Surrogate-model predictions

We ran ML-r2SCAN on W_int in the +3 charge state in α-Al2O3 and found that its migration energy is 3.59 eV.
We ran surrogate r2SCAN on C_int(+2) in zinc-blende ZnSe and found that its long-range migration barrier is 0.88 eV.
We ran ML-predicted HSE06 on Ca_Ge with a neighbouring V_Ge in the -6 charge state in GeO2 (P42/mnm) (rutile) and found that its energy barrier for diffusion (excluding formation) is 2.45 eV.
When the K_W–V_W complex in W (Im-3m) (bcc) is calculated with estimated r2SCAN, the long-range migration barrier is 2.22 eV.
When P migration by the interstitial mechanism in TiO2 (I41/amd) (anatase, charge +3) is calculated with surrogate HSE06, the energy barrier for diffusion (excluding formation) is 1.7 eV.
When the -1 state of As_int in SiC (3C) is calculated with surrogate HSE06, the kinetic barrier to long-range diffusion is 1.8 eV.
When migration of interstitial Al in ZrO2 (P21/c) (monoclinic, charge +1) is calculated with ML-predicted r2SCAN, the migration barrier is 2.5 eV.
When interstitial Mn atoms with charge 0 in Cu2O (Pn-3m) (cuprite) is calculated with estimated HSE06, the migration barrier is 0.55 eV.
When W(i) with charge +3 in LaAlO3 (rhombohedral) is calculated with estimated HSE06, the migration energy is 2.3 eV.
We ran estimated HSE06 on vacancy-mediated F diffusion in ZnS (F-43m) (zinc-blende, on S's site, paired with a vacancy of S, charge +3) and found that its energy barrier for diffusion (excluding formation) is 1.64 eV.
When Be migration by the interstitial mechanism in InGaAs2 (P-4m2) (ordered zinc-blende, charge 0) is calculated with ML-estimated r2SCAN, the migration barrier is 0.86 eV.
When Zn(i)(0) in β-Si3N4 is calculated with estimated r2SCAN, the migration barrier is 0.14 eV.
We ran ML-r2SCAN on interstitial Ag in charge state +1 in GaN (wurtzite) and found that its migration barrier is 0.79 eV.
When interstitial Fe, q = +3 in silicon is calculated with surrogate r2SCAN, the migration barrier is 0.9 eV.
When the 0 state of the interstitial S atom in Hf0.5Zr0.5O2 in hafnia's polar orthorhombic form, with Hf and Zr in alternate (001) planes is calculated with ML-r2SCAN, the energy barrier for diffusion (excluding formation) is 0.87 eV.
We ran estimated r2SCAN on diffusing Sb interstitials, q = -1 in Y3Al5O12 (garnet) and found that its long-range migration barrier is 0.71 eV.
When the +2 state of the Se_N-V_N pair in bulk hexagonal BN is calculated with surrogate r2SCAN, the migration enthalpy is 5.5 eV.
When Br atom at an interstitial site [-1] in GaP (F-43m) (zinc-blende) is calculated with ML-HSE06, the migration barrier is 0.9 eV.
We ran estimated DFT-HSE06 on interstitial vanadium diffusion in hexagonal molybdenum sulfide MoS2 (P63/mmc, no. 194) (bulk 2H, q=+2) and found that its migration barrier is 1.36 eV.
We ran ML-r2SCAN meta-GGA on interstitial vanadium diffusion in zinc-blende cadmium telluride (F-43m) (1+ charge state) and found that its migration barrier is 0.78 eV.
We ran surrogate r2SCAN on C-site F with an adjacent C vacancy [+1] in C (diamond-cubic) and found that its migration energy is 5.93 eV.
We ran ML-r2SCAN on mobile interstitial Mg in charge state 0 in HfO2 (P21/c) (monoclinic) and found that its migration barrier is 2.12 eV.
When vacancy-mediated C diffusion in Si2N2O (Cmc21) (orthorhombic, on N's site, paired with a vacancy of N, charge 0) is calculated with estimated r2SCAN, the diffusion barrier is 4.62 eV.
We ran ML-predicted r2SCAN on lanthanum migration by the interstitial mechanism in CaF2 (Fm-3m) (fluorite-type, charge +3) and found that its migration barrier is 3.05 eV.